ML estimates for materials that may not exist (not calculations).

ML-r²SCAN gives PSn₂Te (space group P6₃/mmc) a best-axis ρλ of 14 ×10⁻¹⁶ Ω m².

ML-r²SCAN predicts that C2H7AgN6O (space group Cc) (at 300 K) has a phonon thermal conductivity κ_ph in grains of size 100 nm of 1.1 W/(m K).

ML-r2SCAN+U gives Ag₉F₄Mg₂₄Ni₂Pd₂Zn₃ (space group R3̄) a zero-point energy (ZPE) of 33 meV atom⁻¹.

ML-r²SCAN predicts that AgCoRuSn2 (space group I-4m2) has an average acoustic velocity of 2.5 km s⁻¹.

ML-r2SCAN+U gives AlCuO₈V₂ (space group P2₁/m) (300 K) a C_V/V of 2.6 MJ/(m³ K).

ML-r²SCAN predicts that Si₂TbZn₂ (space group I4/mmm) has a Fermi-level density of states of 0.32 per eV per atom.

ML-r2SCAN+U shifted to the HSE06 gap gives C₁₀H₂₂N₂O (space group C2/c) a double refraction at long wavelengths of 0.03.

ML-r²SCAN predicts that V2HgSO3 (space group P2) has an estimated direct band gap deformation potential ∂E_g,dir/∂ln V of 0.7 eV.

ML-r²SCAN predicts that F₂Fe₂O₂Pd (space group I4/mmm) has a degree of spin polarization of the current of -3 %.

ML-r²SCAN gives RbNaGeO3 (space group Pna21) a refractive index of 1.64.

ML-r²SCAN gives N₆Sr₅Ti₂ (space group P1̄) a crystallographic density D_x of 4.4 g/cc.

ML-r2SCAN with HSE06 band edges gives Cl on O's site in LaYO3 (space group Cm) (remark: further charges may be stable) a trap depth E_c − E_t (+/0) of 0.7 eV.

ML-r²SCAN gives Li₂SSe₃Y₂ (space group Cm) a largest longitudinal piezoelectric charge coefficient of 3 pC/N.

ML-r2SCAN+rVV10 with HSE06 band edges gives the cubic Mg₂Si(110)/SnSe(010) (Cmcm) interface a conduction band offset E_c(Mg₂Si) − E_c(SnSe) of 0.3 eV.

ML-r²SCAN predicts that Zr3ZnN (space group Cmcm) has a max. plasma freq. of 4.7 eV.

ML-r²SCAN predicts that AlLaTi₂ (space group P3̄m1) has an average acoustic velocity of 2.9 km s⁻¹.

ML-r2SCAN+rVV10 gives BiGe₅Te₄ (space group I4/mmm) a cohesive energy E_c of 3.2 eV atom⁻¹.

ML-r2SCAN shifted to the HSE06 gap gives CuO₁₈P₃Sb₆ (space group P1) a double refraction at long wavelengths of 0.08.

ML-r²SCAN gives Cu₄GaTi₅ (space group P4/mmm) a plasma frequency along the direction where it is lowest of 2.7 eV.

ML-r²SCAN gives MgPd₂Zn₃ (space group P3̄m1) a 13 component of the elastic stiffness tensor in Voigt notation of 68 GPa.

ML-r²SCAN predicts that Ba₂N₂PdRh (space group Pmmm) has a Fermi-level density of states of 0.36 per eV per atom.

ML-DFT-LDA gives Co₄InIr₄Ni₆Sb (space group C2/m) an elastic modulus (E) of 261 GPa.

ML-r²SCAN gives Sr4Sc12AlIn15Pd4 (space group P4mm) a 12 component of the elastic stiffness tensor in Voigt notation of 42 GPa.

ML-r²SCAN gives CuSi (space group I4₁/a) an ε″ (interband, 1 eV) of 36.

ML-r²SCAN gives TlGaNb2O8 (space group P-3m1) an effective electron mass in the c direction of 4 m_0.

ML-r²SCAN predicts that Ce₂N₃Sc (space group R3̄m) has a 44 component of the elastic stiffness tensor in Voigt notation of 89 GPa.

ML-r²SCAN predicts that Ag₃O₈PtRh₃ (space group C2/m) has a cohesive energy E_c of 4.2 eV atom⁻¹.

ML-r²SCAN predicts that CeNi (space group Pm3̄m) has an elastic modulus (E) of 50 GPa.

ML-r2SCAN+rVV10 shifted to the HSE06 gap predicts that Sr₂ZnH₆C₃N₁₅ (space group P2₁/c) has a n_∞ of 1.8.

ML-HSE gives a (101)-oriented surface of CuGaSTe (space group I2₁2₁2₁) (from the bulk band edges) a CBM depth below vacuum of 4.2 eV.

ML-r²SCAN gives ZrPt4Al (space group I4/mmm) a transverse sound velocity of 2.4 km s⁻¹.

ML-r2SCAN+rVV10 predicts that ZrSb2S (space group Pm) has an ε″ (interband, 1.5 eV) of 22.